# A fitted model's guesses (not calculations)

We ran ML-r²SCAN on trigonal LaV₂O₆ in P-31m and found that its elastic anisotropy index Aᵁ is 1.42.

When monoclinic Sn₂Pd₄S₃Br₂Cl₄ in P2₁/c is calculated with ML-r²SCAN, the Fröhlich coupling constant α for electrons is 1.99.